Predictions of a model fitted to DFT

ML-r2SCAN predicts that a-Al<sub>25.4</sub>Mg<sub>6.9</sub>Si<sub>5.2</sub>Y<sub>2.8</sub>O<sub>59.7</sub> (remark: a learned potential made the glass) has a static relative permittivity ε<sub>r</sub> of 9.